AgF4K (space group C2/c) / ML-r²SCAN / predicted bandgap: 1.95 eV
RhSnTb (space group Pnma) / ML-r²SCAN (remark: 4f levels left out) / predicted bandgap: 0.00 eV
F6O2Zn3 (space group I-4) / ML-r²SCAN+U / predicted bandgap: 2.17 eV
La3NiSn2 (space group Pnma) / ML-r²SCAN / predicted bandgap: 0.00 eV
N12H16MgO8 (space group P21/c) / ML-r²SCAN+rVV10 / predicted bandgap: 3.41 eV
C3Ra3Sr (space group P4/nmm) / ML-r²SCAN / predicted bandgap: 0.00 eV
GeRuSc (space group P4/nmm) / ML-r²SCAN / predicted bandgap: 0.00 eV
InMg8O28Ti7 (space group C2) / ML-r²SCAN+U / predicted bandgap: 0.77 eV
Ca2PdPt2 (space group C2/c) / ML-r²SCAN / predicted bandgap: 0.00 eV
SiSn2Te3Tl3 (space group Imm2) / ML-r²SCAN / predicted bandgap: 0.00 eV
Sr4CaSb2 (space group R-3m) / ML-r²SCAN / predicted bandgap: 0.00 eV
AgCa15Ge16N32 (space group I-4) / ML-r²SCAN / predicted bandgap: 0.30 eV
GeNi2O15Si3Sr3 (space group Cc) / ML-r²SCAN / predicted bandgap: 0.64 eV
Br4CsOPa (space group C2/m) / ML-r²SCAN+rVV10 / predicted bandgap: 2.45 eV
BaMgMoO5 (space group P2_1/c) / ML-r²SCAN / predicted bandgap: 3.23 eV
NaC6H3O5N2·H2O (space group C2) / ML-r²SCAN+rVV10 / predicted bandgap: 2.15 eV